Estimated by a model fitted to DFT

Q: What does ML-estimated HSE06 give for the Y_Ca-Zn_Ca pair in fluorite CaF2?
A: The binding energy associated with Y_Ca(+1) + Zn_Ca(-2) → Y_Ca–Zn_Ca(-1) is 1.25 eV.

Q: What does ML-estimated HSE06 give for P at a site normally held by Ga next to a single Zn atom replacing Ga in beta-Ga2O3 (C2/m)?
A: The binding energy of the +2 complex is 0.44 eV.

Task: estimate the estimated HSE06 result for the 1NN complex of an interstitial F atom with a vacancy on the W sublattice in 2H-WS2 (P63/mmc).
Answer: binding energy (positive if they attract) (v_W(-1) + F_i(-1) → v_W–F_i(-2)) 0.31 eV

Q: What does ML-HSE06 give for Si on the S site beside O on the S site in bulk 2H-MoS2?
A: The binding energy in the neutral charge state is 0.19 eV.

Task: estimate the surrogate HSE06 result for La on B's site next to Zn on B's site in BN (F-43m).
Answer: binding energy (positive if they attract) (La_B(0) + Zn_B(-1) → La_B–Zn_B(-1)) -0.06 eV

Task: estimate the surrogate HSE06 result for the K_i defect with Be substituting for Hf as its nearest neighbour in ferroelectric orthorhombic HfO2.
Answer: energy released by the reaction Be_Hf(-2) + K_i(+1) → Be_Hf–K_i(-1) 1.56 eV

Q: What does estimated HSE06 give for a vacancy of Si next to interstitial F in alpha-quartz SiO2 (P3221)?
A: The binding energy of the neutral pair is 2.23 eV.

Task: estimate the ML-HSE06 result for the 1NN complex of F at a site normally held by N with an empty N lattice site in wurtzite GaN.
Answer: binding energy (positive if they attract) (F_N(+2) + v_N(+1) → F_N–v_N(+3)) -0.69 eV

Q: What does ML-estimated HSE06 give for the first-neighbour pair formed by the B-on-Al substitution and one B atom in place of a host Al atom in α-Al2O3?
A: The binding energy with pair and constituents neutral is 0.37 eV.

Task: estimate the ML-predicted HSE06 result for the nearest-neighbour configuration of one F atom in an interstitial position and one Li atom in place of a host Al atom in zinc-blende AlAs.
Answer: reaction energy gain for Li_Al(-1) + F_i(+1) → Li_Al–F_i(0) 1.17 eV

Task: estimate the ML-estimated HSE06 result for a single Se atom replacing Si in the first coordination shell of a single Co interstitial in silicon.
Answer: binding energy with pair and constituents neutral 0.63 eV

Q: What does ML-HSE06 give for the 1NN complex of a single Hf atom replacing Zr with an extra Li atom between lattice sites in monoclinic ZrO2?
A: The defect-pair binding energy for Hf_Zr(0) + Li_i(-1) → Hf_Zr–Li_i(-1) is 0.07 eV.